Values estimated by a neural network for possibly hypothetical materials:

Li(110) on RuSi(110) (caesium chloride structure) by ML-r2SCAN+rVV10 (remark: this method failed a lab check) -> work of separation (WoS) 2.3 J m⁻²
H-doped Ti at 400 K by ML-DFT (r2SCAN) -> free energy of grain boundary segregation 0.0 eV
Cu(111) on PbO(001) (litharge structure) by ML-r2SCAN+rVV10 (remark: this method failed a lab check) -> work of separation (WoS) 0.7 J m⁻²
monoclinic CaRuP2O8 in C2/m, C on the O site, defect formation energy minimized over growth conditions by ML-r2SCAN with HSE06 band edges (remark: further charges may be stable) -> ΔHf (EF = E_VBM + Eg/2) 5.5 eV